Estimated by a model fitted to DFT

| crystal | space group | system | method | remark | result |
|---|---|---|---|---|---|
| zircon, ZrSiO4 | - | V_O vacancy paired with a Cl interstitial | estimated HSE06 | shallow levels aren't counted | position of the +2/+1 level above the VBM 2.19 eV |
| 4H-SiC | - | N_i defect paired with interstitial Be at nearest-neighbour distance | ML-HSE06 | - | binding energy for all-neutral constituents 2.13 eV |
| monoclinic ZrO2 | - | substitutional Ge on the Zr site and an interstitial Zr atom side by side | ML-estimated HSE06 | shallow levels aren't counted | transition level above valence band (0/-1) 4.77 eV |
| zinc-blende InP | - | one Y atom in place of a host In atom and an interstitial F atom side by side | ML-predicted HSE06 | shallow levels aren't counted | +1/-1 level relative to the VBM 0.31 eV |
| germanium | - | diffusing Sb interstitials carrying total charge +1 | surrogate HSE06 | - | activation energy for migration 0.97 eV |
| rock-salt MgO | - | S on O's site next to Zr on Mg's site | ML-estimated HSE06 | - | binding energy for E_F pinned at the valence band's top -1.2 eV |
| wurtzite AlN | - | Al vacancy and the Lu_Al substitutional defect side by side | ML-predicted HSE06 | - | defect-pair binding energy for Lu_Al(0) + v_Al(0) → Lu_Al–v_Al(0) 0.24 eV |
| α-Al2O3 | - | Be_Al substitutional defect immediately neighbouring a single F atom replacing O | ML-predicted HSE06 | shallow levels aren't counted | transition level above valence band (+1/0) 0.64 eV |
| zinc-blende BAs | - | first-neighbour pair formed by a single Ag atom replacing B and a single Na interstitial | ML-estimated HSE06 | - | binding energy for E_F pinned at the conduction band's bottom 1.44 eV |
| wurtzite GaN | - | substitutional Fe on the Ga site and K at an interstitial site side by side | ML-predicted HSE06 | - | binding energy (positive if they attract) (Fermi level at the conduction band's bottom) 0.8 eV |
| silicon | - | Au_Si-Ni_i complex | surrogate HSE06 | - | binding energy of the complex formed via Au_Si(-1) + Ni_i(0) → Au_Si–Ni_i(-1) 0.71 eV |
| Si2N2O | Cmc21 | B on Si's site next to interstitial vanadium (V, which isn't a vacancy) | surrogate HSE06 hybrid DFT | shallow levels aren't counted | double donor level (2+/+) above Ev 1.39 eV |
| HfO2 | Pca21 | K at an interstitial site in the first coordination shell of W substituting for Hf | ML-HSE06 | shallow levels aren't counted | transition level below conduction band (-3/-5) 0.43 eV |
| hexagonal La2O3 | - | As_int with charge +1 | surrogate HSE06 | - | kinetic barrier to long-range diffusion 0.95 eV |
| HfSiO4 | I41/amd | Br occupying one O site as a nearest neighbour of the Be-on-Si substitution | ML-predicted HSE06 | - | pair binding energy (Be_Si(+1) + Br_O(+2) → Be_Si–Br_O(+3)) 2.7 eV |
| SiGe, ordered as zinc blende (the real alloy is random) | - | O-on-Ge substitution directly beside O substituting for Si | ML-predicted HSE06 | shallow levels aren't counted | energy of the 0/-1 transition above the valence band top 1.01 eV |